Machine-learning estimates, not calculations

{"compound": "polar orthorhombic HfO2", "system": "diffusion of interstitial Re, +3 charge state", "method": "ML-predicted DFT-r2SCAN", "migration barrier [eV]": 2.94}
{"compound": "zinc-blende ZnS", "system": "diffusion of interstitial Sb, neutral", "method": "estimated DFT-r2SCAN", "migration barrier [eV]": 0.68}
{"compound": "GeO2", "space_group": "P42/mnm", "system": "I migration by the interstitial mechanism, rutile, charge +3", "method": "estimated DFT-r2SCAN", "migration barrier [eV]": 1.78}
{"compound": "zinc-blende GaP", "system": "vacancy-mediated Te diffusion on the P sublattice, neutral", "method": "ML-DFT-r2SCAN", "migration barrier [eV]": 2.96}
{"compound": "θ-Al2O3", "system": "diffusion of interstitial Ru, neutral", "method": "ML-predicted DFT-HSE06", "migration barrier [eV]": 0.63}
{"compound": "HfSiO4", "space_group": "I41/amd", "system": "Sb migration by the interstitial mechanism, zircon-type, charge +5", "method": "ML-estimated DFT-r2SCAN", "migration barrier [eV]": 2.07}
{"compound": "zinc-blende ZnTe", "system": "diffusion of interstitial Re, +1 charge state", "method": "estimated DFT-r2SCAN", "migration barrier [eV]": 1.1}
{"compound": "diamond-cubic Ge", "system": "diffusion of interstitial P, neutral", "method": "ML-predicted DFT-HSE06", "migration barrier [eV]": 0.5}
{"compound": "GaSb", "space_group": "F-43m", "system": "Pt migration by the interstitial mechanism, zinc-blende, charge 0", "method": "estimated DFT-r2SCAN", "migration barrier [eV]": 0.56}
{"compound": "zinc-blende ZnSe", "system": "diffusion of interstitial Ga, +1 charge state", "method": "ML-estimated DFT-HSE06", "migration barrier [eV]": 0.95}
{"compound": "BeO", "space_group": "P63mc", "system": "P migration by the vacancy mechanism, wurtzite, on O's site, paired with a vacancy of O, charge +3", "method": "ML-predicted DFT-HSE06", "migration barrier [eV]": 2.67}
{"compound": "SiC", "space_group": "F-43m", "system": "Ti migration by the vacancy mechanism, 3C, on Si's site, paired with a vacancy of Si, charge 0", "method": "estimated DFT-r2SCAN", "migration barrier [eV]": 5.27}
{"compound": "rhombohedral LaAlO3", "system": "diffusion of interstitial Hf, +2 charge state", "method": "surrogate DFT-r2SCAN", "migration barrier [eV]": 1.75}
{"compound": "InGaZnO4", "space_group": "P2/m", "system": "Fe migration by the interstitial mechanism, ordered crystalline, charge +4", "method": "ML-predicted DFT-HSE06", "migration barrier [eV]": 1.37}
{"compound": "zircon-type ZrSiO4", "system": "vacancy-mediated Br diffusion on the O sublattice, +3 charge state", "method": "ML-DFT-r2SCAN", "migration barrier [eV]": 2.94}
{"compound": "Sc2O3", "space_group": "Ia-3", "system": "Fe migration by the interstitial mechanism, bixbyite, charge 0", "method": "surrogate DFT-r2SCAN", "migration barrier [eV]": 0.73}
{"compound": "rock-salt TaC", "system": "vacancy-mediated vanadium diffusion on the C sublattice", "method": "ML-predicted DFT-r2SCAN", "migration barrier [eV]": 3.94}
{"compound": "monoclinic ZrO2", "system": "vacancy-mediated I diffusion on the O sublattice, +3 charge state", "method": "ML-predicted DFT-r2SCAN", "migration barrier [eV]": 2.43}
{"compound": "anatase TiO2", "system": "diffusion of interstitial Fe, neutral", "method": "surrogate DFT-r2SCAN", "migration barrier [eV]": 0.78}
{"compound": "LiTaO3", "space_group": "R3c", "system": "Sn migration by the interstitial mechanism, rhombohedral, charge +4", "method": "ML-predicted DFT-r2SCAN", "migration barrier [eV]": 2.51}
{"compound": "Ga2O3", "space_group": "C2/m", "system": "Na migration by the vacancy mechanism, β-phase, on Ga's site, paired with a vacancy of Ga, charge -5", "method": "estimated DFT-r2SCAN", "migration barrier [eV]": 1.96}
{"compound": "wurtzite AlN", "system": "diffusion of interstitial Ti, +1 charge state", "method": "surrogate DFT-r2SCAN", "migration barrier [eV]": 2.12}
{"compound": "tetragonal SnO", "system": "diffusion of interstitial Mg, +2 charge state", "method": "surrogate DFT-HSE06", "migration barrier [eV]": 0.63}
{"compound": "β-Si3N4", "system": "diffusion of interstitial C, +2 charge state", "method": "ML-predicted DFT-r2SCAN", "migration barrier [eV]": 0.96}